Estimates for ideal, clean interfaces

| Formula | Method | Remark | Work of separation [J/m²] |
|---|---|---|---|
| ScAl3(111)/Ag(100) interface | ML-predicted r2SCAN+rVV10 | - | 2.22 |
| F-43m GaSb(110) on C2/c Nb2O5(100) | ML-predicted r2SCAN+rVV10 | - | 0.3 |
| P-3m1 CaMg2Bi2(0001) on P-3m1 Nd2O2S(0001) | ML-predicted r2SCAN+rVV10 | - | 0.87 |
| MnAl(201)/CaI2(0001) interface | ML-predicted r2SCAN+rVV10 | this method failed a lab check: work of separation | 0.32 |